ML-HSE06 hybrid DFT predicts that a Te dopant on a Se site in Al4C2SeS (space group I-4, no. 82) (remark: further charges may be stable) has a (+/0) level relative to the valence band maximum of 0.19 eV.